Estimated by a model fitted to DFT

Compound	System	Theory	Result
monoclinic HfO2	Se on O's site next to Zr on Hf's site	ML-predicted HSE06	binding energy (positive if they attract) (Se_O(0) + Zr_Hf(-1) → Se_O–Zr_Hf(-1)) 0.3 eV
alpha-quartz SiO2	complex of Re substituting for Si and an extra, interstitial K atom	ML-estimated HSE06	binding energy of the complex formed via Re_Si(+3) + K_i(+1) → Re_Si–K_i(+4) -1.87 eV
θ-Al2O3	lanthanum at an aluminum site next to a tungsten atom occupying an aluminum site	estimated HSE06	charge-conserving binding energy for La_Al(0) + W_Al(+3) → La_Al–W_Al(+3) 0.22 eV
silicon	substitutional silver on the silicon sublattice paired with interstitial silicon	surrogate HSE06	binding energy of the +1 complex 3.14 eV